Estimates for ideal, clean interfaces

orthorhombic Ti₆Ge₅ (011)/fcc Pd (100) / ML-predicted r2SCAN+rVV10 / ideal work of separation (W_sep): 4.46 J/m2
orthorhombic YCuS₂ (001)/cubic CaF₂ (111) / ML-predicted r2SCAN+rVV10 / ideal work of separation (W_sep): 0.33 J/m2
cubic LaZn (100)/CaFe2O4-type SrIn₂O₄ (001) / ML-predicted r2SCAN+rVV10 (remark: this method failed a lab check: work of separation) / ideal work of separation (W_sep): 2.24 J/m2
rhombohedral Bi (0001)/L21 Co₂MnGe (110) / ML-predicted r2SCAN+rVV10 / ideal work of separation (W_sep): 1.26 J/m2
fluorite-type DyH₂ (111)/orthorhombic KO (110) / ML-predicted r2SCAN+rVV10 (remark: this method failed a lab check: work of separation) / ideal work of separation (W_sep): 1.33 J/m2
cubic RuAl (100)/orthorhombic Sr₂Nb₂O₇ (010) / ML-predicted r2SCAN+rVV10 (remark: this method failed a lab check: work of separation) / ideal work of separation (W_sep): 1.8 J/m2
cubic Laves phase HfMo₂ (110)/AlB2-type ThNi₂ (101̄0) / ML-predicted r2SCAN+rVV10 / ideal work of separation (W_sep): 4.92 J/m2
P6/mmm LaZn5(0001) on Fm-3m K2S(111) / ML-predicted r2SCAN+rVV10 (remark: this method failed a lab check: work of separation) / ideal work of separation (W_sep): 0.75 J/m2
Pna21 BeSiN2(010) on Pnma Mg2SiO4(010) / ML-predicted r2SCAN+rVV10 / ideal work of separation (W_sep): 1.99 J/m2
Sr₂TiO₄ (001) (K2NiF4 structure) with a TiN (001) overlayer / ML-predicted r2SCAN+rVV10 (remark: this method failed a lab check: a work of adhesion's change between two substrates) / separation work: 0.93 J/m2
Ti-ended PbTiO₃ (100) (tetragonal perovskite structure) with a TiN (001) overlayer / ML-predicted r2SCAN+rVV10 (remark: this method failed a lab check: a work of adhesion's change between two substrates) / separation work: 1.84 J/m2
fcc Pt (110)/rhombohedral Al₄C₃ (0001) / ML-predicted r2SCAN+rVV10 (remark: this method failed a lab check: work of separation) / ideal work of separation (W_sep): 2.89 J/m2
α-Al (110)/tetragonal CuGaSe₂ (110) / ML-predicted r2SCAN+rVV10 (remark: this method failed a lab check: work of separation) / ideal work of separation (W_sep): 1 J/m2
NaTl-type LiGa (111)/rhombohedral YOF (0001) / ML-predicted r2SCAN+rVV10 (remark: this method failed a lab check: work of separation) / ideal work of separation (W_sep): 0.52 J/m2
P-6m2 MoC(10-11) on P63/mmc GaSe(0001) / ML-predicted r2SCAN+rVV10 (remark: this method failed a lab check: work of separation) / ideal work of separation (W_sep): 0.8 J/m2
hexagonal Ti (101̄1)/tetragonal AgGaSe₂ (103) / ML-predicted r2SCAN+rVV10 (remark: this method failed a lab check: work of separation) / ideal work of separation (W_sep): 3.02 J/m2